RbBrO3 (rubidium bromate) in R3m, no. 160 by ML-r2SCAN (remark: without LO-TO splitting) => highest Γ-point phonon frequency 799 cm^-1
SrPt2P3 in P2/m by ML-r2SCAN (remark: without LO-TO splitting) => highest Γ-point phonon frequency 499 cm^-1
CaPbSi2O6 in P2_1, no. 4 by ML-r2SCAN (remark: without LO-TO splitting) => highest Γ-point phonon frequency 1082 cm^-1
SrLa2O4 in C2/m, no. 12 by ML-r2SCAN+rVV10 (remark: without LO-TO splitting) => highest Γ-point phonon frequency 549 cm^-1
Mg4As2O in Fd-3m, no. 227 by ML-r2SCAN (remark: without LO-TO splitting) => highest Γ-point phonon frequency 465 cm^-1
Nb3Cu4Ag2 in I4/mmm by ML-r2SCAN (remark: without LO-TO splitting) => highest Γ-point phonon frequency 259 cm^-1
Sr3Mg3Bi2Pb6Au2O18 in P-1 by ML-r2SCAN (remark: without LO-TO splitting) => highest Γ-point phonon frequency 655 cm^-1
MgTiWO6 in P3 by ML-r2SCAN+U (remark: without LO-TO splitting) => highest Γ-point phonon frequency 858 cm^-1